Estimates for ideal, clean interfaces

ML-estimated r2SCAN+rVV10 run on cubic Si(111) covered by double perovskite Ca₃WO₆(10-1) finished: work of separation = 1.9 J/m²
ML-estimated r2SCAN+rVV10 run on cubic KTaO₃(100) covered by tetragonal Ta₂B(001) (remark: this method failed a lab check: work of separation) finished: work of separation = 1 J/m²
ML-estimated r2SCAN+rVV10 run on β′-TaRu(110) covered by antiperovskite Ti₃InN(100) finished: work of separation = 4.6 J/m²
ML-estimated r2SCAN+rVV10 run on cubic Rb₂S(110) covered by α-B₆O(01-12) finished: work of separation = 1 J/m²
ML-estimated r2SCAN+rVV10 run on cubic V₃Si(100) covered by tetragonal WB(001) finished: work of separation = 4.4 J/m²
ML-estimated r2SCAN+rVV10 run on SiC(110) [F-43m] covered by orthorhombic Hf₃AlN(001) (remark: this method failed a lab check: work of separation) finished: work of separation = 3.5 J/m²
ML-estimated r2SCAN+rVV10 run on tetragonal FeGa₃(001) covered by hexagonal LaGa₂(10-12) (remark: this method failed a lab check: work of separation) finished: work of separation = 2.4 J/m²
ML-estimated r2SCAN+rVV10 run on Mo(110) on GaN(11−20) (wurtzite structure) (remark: this method failed its lab check) finished: work of separation = 3 J/m²
ML-estimated r2SCAN+rVV10 run on cubic BP(100) covered by cubic LaMg₂(100) (remark: this method failed a lab check: work of separation) finished: work of separation = 3.2 J/m²
ML-estimated r2SCAN+rVV10 run on cubic Xe(100) covered by orthorhombic Zn₂SnO₄(001) [spinel (100)] finished: work of separation = 0.2 J/m²
ML-estimated r2SCAN+rVV10 run on tetragonal FePd(101) covered by fluorite-type PtIn₂(110) finished: work of separation = 2.6 J/m²
ML-estimated r2SCAN+rVV10 run on Pm-3m YPd3(100) on F-43m ScPtSb(100) (remark: this method failed a lab check: work of separation) finished: work of separation = 2.7 J/m²